Surrogate-model predictions

HoTe (100) with a Mo2N (001) overlayer; ML-r²SCAN+rVV10; W_sep 2.3 J m-2
I4/mmm BaO2(001) on Pnma Ba3GeO(010); ML-r²SCAN+rVV10; W_sep 0.8 J m-2